Rough figures, taken from calculations and perturbed at random.

The entry for carbon at the aluminum position complexed with carbon at the aluminum position in alpha-aluminum(III) oxide records the approximate DFT-HSE06 metastable triple acceptor level (−3/−2) below E_c as 2.0 eV.
Approximate DFT-HSE06 | La on Hf's site next to Sr on Hf's site in HfO2 (Pca21) | metastable double acceptor level (−2/−1) below E_c | about 4.3 eV
As for tin at the hafnium position complexed with carbon at the oxygen position in monoclinic hafnium(IV) oxide, the metastable donor level (0/+1) below E_c with approximate DFT-HSE06 comes out at about 2.55 eV.
Our approximate DFT-HSE06 estimate of the metastable triple acceptor level (−3/−2) below E_c for a strontium divacancy in antiferrodistortive strontium titanium trioxide (remark: sensitive to the host's soft mode; the perfect host can distort, which the reference lacks) is 1.85 eV.
For a system consisting of silicon on the hafnium site complexed with fluorine at the oxygen position in zircon-type hafnium(IV) silicate, the approximate DFT-HSE06 metastable double acceptor level (−2/−1) below E_c is -0.45 eV.
For reference, the approximate DFT-HSE06 metastable acceptor level (−1/0) below E_c for hydrogen at an interstitial site complexed with an oxygen-site vacancy in ferroelectric orthorhombic hafnium(IV) oxide (remark: the atom fills the vacancy) is about 0.77 eV.
